RaMoO4 in I41/a, Mo on Ra's site
functional: ML-HSE06
remark: further charges may be stable
(0/1-) CTL above the VBM: 4.90 eV